Estimated by a model fitted to DFT

## Ca(001)/rock salt-type NbN(110)
ML-estimated r2SCAN+rVV10 results
remark: this method has passed no lab check, and failed one on pairs that react
work of separation: 2.77 J/m²

## Li(110)/SiO2(110) (rutile type)
ML-estimated r2SCAN+rVV10 results
remark: this method failed a lab check: a work of adhesion's change between two substrates
work of separation: 1.58 J/m²

## MgB7(001) with a hexagonal MoTe2(0001) overlayer
ML-estimated r2SCAN+rVV10 results
work of separation: 0.46 J/m²

## Im-3m Nb(111) on P63/mmc Lu(0001)
ML-estimated r2SCAN+rVV10 results
work of separation: 3.3 J/m²

## Sr(0001) with an YCo5(0001) overlayer
ML-estimated r2SCAN+rVV10 results
work of separation: 2.44 J/m²

## NdSb(100) with a Mg(0001) overlayer
ML-estimated r2SCAN+rVV10 results
work of separation: 0.88 J/m²

## Ni2B(101) with a NbGa3(112) overlayer
ML-estimated r2SCAN+rVV10 results
work of separation: 3.66 J/m²

## Zr2N2S(0001) with an AlGaN2(100) [wurtzite (11-20)] overlayer
ML-estimated r2SCAN+rVV10 results
work of separation: 1.97 J/m²

## P63/mmc Zr(0001) on P63/mmc MnSb(10-10)
ML-estimated r2SCAN+rVV10 results
work of separation: 2.77 J/m²

## Na2PtO2(001) with a Hf(10-11) overlayer
ML-estimated r2SCAN+rVV10 results
remark: this method failed a lab check: work of separation
work of separation: 2.02 J/m²

## P63/mmc WSe2(0001) on Pm-3m RbGeI3(110)
ML-estimated r2SCAN+rVV10 results
work of separation: 0.16 J/m²

## AlN(0001)A with a Hf2N2S(0001) overlayer
ML-estimated r2SCAN+rVV10 results
work of separation: 3.48 J/m²

## TiAl(101)/matlockite-type BiOCl(001)
ML-estimated r2SCAN+rVV10 results
remark: this method failed a lab check: a work of adhesion's change between two substrates
work of separation: 0.57 J/m²

## W5Si3(100) with a Mo3Si(100) overlayer
ML-estimated r2SCAN+rVV10 results
work of separation: 4.05 J/m²

## Ti(0001) with a Sb(0001) overlayer
ML-estimated r2SCAN+rVV10 results
work of separation: 1.86 J/m²

## CsCl(110) with an AlWO4(20-1) overlayer
ML-estimated r2SCAN+rVV10 results
work of separation: 0.34 J/m²

## Mo(111) with a ZrGe2(001) overlayer
ML-estimated r2SCAN+rVV10 results
work of separation: 3.32 J/m²

## CrB(010) with a LaB6(111) overlayer
ML-estimated r2SCAN+rVV10 results
work of separation: 3.24 J/m²

## Cd(0001)/W-terminated CuAl2-type W2B(001)
ML-estimated r2SCAN+rVV10 results
remark: this method has passed no lab check, and failed one on pairs that react
work of separation: 2.62 J/m²

## SiTe2(10-10) with a Be(0001) overlayer
ML-estimated r2SCAN+rVV10 results
work of separation: 0.75 J/m²

## V3Sn(100) with a Cu(100) overlayer
ML-estimated r2SCAN+rVV10 results
work of separation: 3.27 J/m²

## ScPO4(100) with a BaMoO4(101) overlayer
ML-estimated r2SCAN+rVV10 results
work of separation: 0.64 J/m²

## Fm-3m Cu(100) on F-43m LuNiSb(110)
ML-estimated r2SCAN+rVV10 results
remark: this method failed a lab check: work of separation
work of separation: 2.59 J/m²

## Cmcm YGe3(021) on R-3m LiPb(10-11)
ML-estimated r2SCAN+rVV10 results
work of separation: 1.31 J/m²

## NbB(010) with a DyH2(111) overlayer
ML-estimated r2SCAN+rVV10 results
work of separation: 2.65 J/m²

## I4/mmm Rb2HgO2(001) on Pnnm FeSe2(101)
ML-estimated r2SCAN+rVV10 results
work of separation: 0.26 J/m²

## RuSe2(100) with a PdSe2(001) overlayer
ML-estimated r2SCAN+rVV10 results
work of separation: 0.85 J/m²

## Lu2Ti2O7(110) with a HoN(100) overlayer
ML-estimated r2SCAN+rVV10 results
work of separation: 1.18 J/m²

## P63/mmc Co(0001) on I4/mmm SrGa4(103)
ML-estimated r2SCAN+rVV10 results
work of separation: 2.75 J/m²

## Ba3As2O8(0001) with a hexagonal Co(0001) overlayer
ML-estimated r2SCAN+rVV10 results
remark: this method failed a lab check: work of separation
work of separation: 0.44 J/m²

## Fm-3m PrH2(110) on P21/c MoO2(010)
ML-estimated r2SCAN+rVV10 results
work of separation: 2.24 J/m²

## Ta2Ni(101) with a NbB2(0001) overlayer
ML-estimated r2SCAN+rVV10 results
work of separation: 5.24 J/m²